Estimated by a model fitted to DFT

With ML-HSE06, we obtain for the Mn-on-Al substitution and interstitial Fe on neighbouring sites in α-Al2O3 (remark: shallow levels aren't counted) a E_C − ε(+4/+3) of 7.37 eV.